Surrogate-model predictions

When Fm-3m HfN(100) on Cmcm SrSn(001) is calculated with estimated r²SCAN+rVV10, the interfacial work of separation is 1.11 J/m^2.
When Fm-3m Pd(100) on P-3m1 CaMg2As2(10-11) is calculated with estimated r²SCAN+rVV10 (remark: this method failed a lab check: work of separation), the interfacial work of separation is 2.03 J/m^2.